Formula  Space group  Method  Formation enthalpy [eV atom⁻¹]
rhombohedral Pt₄Pd₃AgFe₄  No. 166  ML-r2SCAN  -0.18